Surrogate-model predictions

ZrGe2 (010) [Cmcm] grown on Zr (0001) [P6_3/mmc] was studied in ML-r²SCAN+rVV10, where its work per unit area to separate the interface into two free surfaces equals 4.33 J m-2.
VB2 (10-11) [P6/mmm] grown on CuInS2 (110) [I-42d] was studied in ML-r²SCAN+rVV10 (remark: this method failed a lab check: work of separation), where its work per unit area to separate the interface into two free surfaces equals 1.19 J m-2.
P63/mmc Hf(0001) on Fm-3m NaCl(100) was studied in ML-r²SCAN+rVV10 (remark: this method failed a lab check: work of separation), where its work per unit area to separate the interface into two free surfaces equals 0.44 J m-2.
P4/mcc NbTe4(110) on Pnma Pd3B(001) was studied in ML-r²SCAN+rVV10, where its work per unit area to separate the interface into two free surfaces equals 1.45 J m-2.
Fm-3m TaC(100) on Pm-3m CoAl(100) was studied in ML-r²SCAN+rVV10, where its work per unit area to separate the interface into two free surfaces equals 4.29 J m-2.
Within ML-r²SCAN+rVV10, TaN (10-10) [P-6m2] grown on PdCoO2 (01-15) [R-3m] is found to have a work per unit area to separate the interface into two free surfaces of 1.88 J m-2.
Pm-3m NbIr3(100) on Pnma PdGe(101) was studied in ML-r²SCAN+rVV10, where its work per unit area to separate the interface into two free surfaces equals 3.96 J m-2.
Within ML-r²SCAN+rVV10, Na (100) [Im-3m] grown on ZnSnP2 (110) [I-42d] (remark: this method failed a lab check: work of separation) is found to have a work per unit area to separate the interface into two free surfaces of 1.29 J m-2.
Au (100) [Fm-3m] grown on NbN (10-11) [P-6m2] was studied in ML-r²SCAN+rVV10, where its work per unit area to separate the interface into two free surfaces equals 3.32 J m-2.
Within ML-r²SCAN+rVV10, Pm-3n Nb3Au(111) on Pmn21 AgCu2PS4(010) (remark: this method failed a lab check: work of separation) is found to have a work per unit area to separate the interface into two free surfaces of 3.32 J m-2.
Within ML-r²SCAN+rVV10, IrO2 (110) [P4_2/mnm] grown on P (010) [Cmce] (remark: this method failed a lab check: work of separation) is found to have a work per unit area to separate the interface into two free surfaces of 1.37 J m-2.
Sb(0001) on TaN(10−10) (tungsten carbide structure) was studied in ML-r²SCAN+rVV10 (remark: this method has passed no lab check, and failed one on pairs that react), where its reversible work per unit area to separate the interface into two free surfaces equals 0.51 J m-2.
MnAl (001) [P4/mmm] grown on NaH (100) [Fm-3m] was studied in ML-r²SCAN+rVV10 (remark: this method failed a lab check: work of separation), where its work per unit area to separate the interface into two free surfaces equals 0.93 J m-2.
Within ML-r²SCAN+rVV10, Ti3AlC (100) [Pm-3m] grown on KBr (100) [Fm-3m] (remark: this method failed a lab check: work of separation) is found to have a work per unit area to separate the interface into two free surfaces of 0.45 J m-2.
P-6m2 NbN(10-10) on Immm Sr2PdO3(001) was studied in ML-r²SCAN+rVV10 (remark: this method failed a lab check: work of separation), where its work per unit area to separate the interface into two free surfaces equals 0.78 J m-2.
Within ML-r²SCAN+rVV10, Co2FeAl (100) [Fm-3m] grown on Cu2CdSiTe4 (001) [I-42m] (remark: this method failed a lab check: work of separation) is found to have a work per unit area to separate the interface into two free surfaces of 2.34 J m-2.
CoSi2 (111) [Fm-3m] grown on TbZn (111) [Pm-3m] was studied in ML-r²SCAN+rVV10, where its work per unit area to separate the interface into two free surfaces equals 3.02 J m-2.
Within ML-r²SCAN+rVV10, Os (10-10) [P6_3/mmc] grown on WC (10-11) [P-6m2] is found to have a work per unit area to separate the interface into two free surfaces of 5.47 J m-2.
Sc2O2S (0001) [P6_3/mmc] grown on CdZnTe2 (112) [P-4m2] [zincblende (110)] was studied in ML-r²SCAN+rVV10, where its work per unit area to separate the interface into two free surfaces equals 0.29 J m-2.
Mg (0001) [P6_3/mmc] grown on PbS (111) [Fm-3m] was studied in ML-r²SCAN+rVV10 (remark: this method failed a lab check: work of separation), where its work per unit area to separate the interface into two free surfaces equals 0.36 J m-2.
Within ML-r²SCAN+rVV10, Ni (111) bonded to Re-ended ReB2 (0001) (rhenium diboride structure) (remark: this method has passed no lab check, and failed one on pairs that react) is found to have a reversible work per unit area to separate the interface into two free surfaces of 5.16 J m-2.
Within ML-r²SCAN+rVV10, HgIn (01-12) [R-3m] grown on AlB2 (0001) [P6/mmm] is found to have a work per unit area to separate the interface into two free surfaces of 1.36 J m-2.
Within ML-r²SCAN+rVV10, YN (100) [Fm-3m] grown on RbCaF3 (110) [Pm-3m] is found to have a work per unit area to separate the interface into two free surfaces of 0.54 J m-2.
Within ML-r²SCAN+rVV10, Zr5Si3 (10-10) [P6_3/mcm] grown on TbAs (100) [Fm-3m] is found to have a work per unit area to separate the interface into two free surfaces of 2.28 J m-2.